These calculated values have been blurred a little, so none is exact

With approximate HSE06, we obtain for a complex of substitutional Sc on the Ga site and Sc substituting for Ga at nearest-neighbour separation in wurtzite GaN a charge-conserving binding energy for Sc_Ga(0) + Sc_Ga(0) → Sc_Ga–Sc_Ga(0) of 0.36 eV.

With approximate HSE06, we obtain for a C interstitial beside Al substituting for Si in 4H-SiC (P63mc) a CBM-referenced depth of ε(+3/+1) of 3.29 eV.

Calculations on interstitial Mg atoms with charge +2 in Ga2O3 (C2/m) (β-phase) with approximate r2SCAN yield a diffusion barrier (along [0 1 0]) of 0.36 eV.

With approximate HSE06, we obtain for F on O's site next to a vacancy of Ti in rutile TiO2 (P42/mnm) (remark: sensitive to the host's soft mode; the host may rearrange around F_O–v_Ti(+1); F_O–v_Ti can rearrange into a lower defect) a charge transition level (+1/-3) below the conduction band minimum of 2.16 eV.